Estimates for ideal, clean interfaces

When CuZn(110) on TiSi-ended Ti5Si3(0001) (Mn5Si3 structure) is calculated with ML-r2SCAN+rVV10 (remark: this method has passed no lab check, and failed one on pairs that react), the work of interfacial separation per unit area is 2.8 J/m².
We ran ML-r2SCAN+rVV10 on C15 ZrW₂(110) on C15 YPt₂(110) and found that its interface separation energy is 5 J/m².
We ran ML-r2SCAN+rVV10 on Pm-3m PrB6(111) on Pnna BiNbO4(100) (remark: this method failed a lab check: work of separation) and found that its interface separation energy is 1.3 J/m².
We ran ML-r2SCAN+rVV10 on hexagonal Nb₂AlC(0001) on B2 PrMg(111) and found that its interface separation energy is 2.9 J/m².
When Sr(001) on LiYF4(112) (scheelite structure) is calculated with ML-r2SCAN+rVV10 (remark: this method failed a lab check: a work of adhesion's change between two substrates), the work of interfacial separation per unit area is 0.5 J/m².
We ran ML-r2SCAN+rVV10 on CsCl-type PrHg(111) on cubic ZrRu(110) and found that its interface separation energy is 2.6 J/m².
We ran ML-r2SCAN+rVV10 on Au(001) on PbF2(111) (fluorite structure) (remark: this method failed a lab check: a work of adhesion's change between two substrates) and found that its work of interfacial separation per unit area is 0.6 J/m².
When Zn(0001) on an YSi(010) (CrB type) substrate is calculated with ML-r2SCAN+rVV10 (remark: this method has passed no lab check, and failed one on pairs that react), the work of interfacial separation per unit area is 1.9 J/m².
We ran ML-r2SCAN+rVV10 on Cmce Ga(001) on Ibam V6Si5(110) and found that its interface separation energy is 2.4 J/m².
When rhombohedral InF₃(101̄4) on rhombohedral KBrO₃(112̄0) is calculated with ML-r2SCAN+rVV10, the interface separation energy is 0.8 J/m².
When tetragonal BaWO₄(101) on SiC(110) (F4̄3m) is calculated with ML-r2SCAN+rVV10, the interface separation energy is 0.7 J/m².
When cubic LuRh₂(110) on hexagonal SrPd₅(101̄0) is calculated with ML-r2SCAN+rVV10, the interface separation energy is 3.8 J/m².
When orthorhombic V₃B₄(001) on cubic TbNiSb(100) is calculated with ML-r2SCAN+rVV10 (remark: this method failed a lab check: work of separation), the interface separation energy is 3.1 J/m².
When tetragonal Mo₃B₂(110) on hexagonal Na₃P(101̄0) is calculated with ML-r2SCAN+rVV10 (remark: this method failed a lab check: work of separation), the interface separation energy is 2.2 J/m².
When tetragonal ZnP₂(001) on hexagonal AlN(101̄0) is calculated with ML-r2SCAN+rVV10, the interface separation energy is 1.7 J/m².
We ran ML-r2SCAN+rVV10 on fcc Au(100) on tetragonal TiAl(101) and found that its interface separation energy is 3.6 J/m².
When P63/mmc Ho(10-10) on P63mc MoN(10-10) is calculated with ML-r2SCAN+rVV10, the interface separation energy is 3.9 J/m².
We ran ML-r2SCAN+rVV10 on fcc Au(100) on bcc Cs(100) and found that its interface separation energy is 1.3 J/m².
We ran ML-r2SCAN+rVV10 on orthorhombic VB(010) on orthorhombic BiTi₈O₇(010) and found that its interface separation energy is 3.8 J/m².
When Cu(111) on a La₂SiO₅(1̄01) (X1 oxyorthosilicate type) substrate is calculated with ML-r2SCAN+rVV10 (remark: this method failed a lab check: a work of adhesion's change between two substrates), the work of interfacial separation per unit area is 0.9 J/m².
We ran ML-r2SCAN+rVV10 on orthorhombic CaTi₂O₄(001) on bcc W(110) and found that its interface separation energy is 2.3 J/m².
When anti-ThCr2Si2-type La₂BiO₂(101) on emplectite BiCuS₂(100) is calculated with ML-r2SCAN+rVV10 (remark: this method failed a lab check: work of separation), the interface separation energy is 1 J/m².
When Pm-3m Sc3InN(100) on Fd-3m LaMg2(100) is calculated with ML-r2SCAN+rVV10, the interface separation energy is 1.9 J/m².
When hexagonal SrAg₅(0001) on cubic PrB₆(111) is calculated with ML-r2SCAN+rVV10, the interface separation energy is 1.6 J/m².